ML-DFT-HSE06 predicts that GeSb3S6 (space group Cmc21) has an estimated Eg of 0.00 eV.
ML-DFT-HSE06 predicts that C4H3KAt2N2 (space group P212121, no. 19) has an estimated Eg of 3.08 eV.
ML-DFT-HSE06 predicts that Li2Ag2Te9 (space group Immm, no. 71) has an estimated Eg of 0.00 eV.
ML-DFT-HSE06 gives BaFeGe2O5 (space group P4/nmm, no. 129) an estimated Eg of 1.91 eV.
ML-G0W0 with spin-orbit coupling predicts that RaGeO3 (space group R-3m) has an estimated Eg of 3.89 eV.
ML-DFT-HSE06 gives CaP2Pb2S8 (space group P-1, no. 2) an estimated Eg of 3.14 eV.
ML-DFT-HSE06 gives Au6Ag2S (space group P63/mcm, no. 193) an estimated Eg of 0.00 eV.
ML-DFT-HSE06 gives Ba2CuSb2 (space group Cmc21) an estimated Eg of 0.00 eV.
ML-DFT-HSE06 gives Rb4Ca2Tl2As3P (space group Pc, no. 7) an estimated Eg of 0.83 eV.
ML-DFT-HSE06 gives Sr6Ca2ScO9 (space group P-31m, no. 162) an estimated Eg of 0.00 eV.
ML-DFT-HSE06 predicts that Sr3SnOSe4 (space group Cmcm, no. 63) has an estimated Eg of 2.50 eV.
ML-DFT-HSE06 gives Fr3TlCuBr6 (space group C2/c, no. 15) an estimated Eg of 1.45 eV.
ML-DFT-HSE06 gives LaCeBr5 (space group P21/m, no. 11) an estimated Eg of 0.80 eV.
ML-DFT-HSE06 gives Ag4CdSi2Te7 (space group C2, no. 5) an estimated Eg of 1.34 eV.
ML-DFT-HSE06 predicts that C7H8CuClN2O2 (space group P-1, no. 2) has an estimated Eg of 2.70 eV.
ML-DFT-HSE06 gives AgBeAlSe3 (space group P212121, no. 19) an estimated Eg of 2.97 eV.
ML-DFT-HSE06 gives Ti2Te2PtO8F6 (space group P-3, no. 147) an estimated Eg of 3.31 eV.
ML-DFT-HSE06 gives Rb2Ag2NpSe4 (space group C2/m, no. 12) an estimated Eg of 1.43 eV.
ML-DFT-HSE06 predicts that Lu2HfZrN4 (space group P2/m, no. 10) has an estimated Eg of 0.00 eV.
ML-DFT-HSE06 predicts that Sr4OsN4 (space group P-1, no. 2) has an estimated Eg of 0.62 eV.
ML-GW (G0W0 from HSE06) predicts that Ca4Y2CdW2O15 (space group P21/m) has an estimated Eg of 4.02 eV.
ML-DFT-HSE06 gives CuTeF6 (space group P-1, no. 2) an estimated Eg of 2.46 eV.
ML-DFT-HSE06 gives Co3Pt (space group I4/mmm, no. 139) an estimated Eg of 0.00 eV.
ML-DFT-HSE06 gives La2BeO4 (space group I4/mmm) an estimated Eg of 3.41 eV.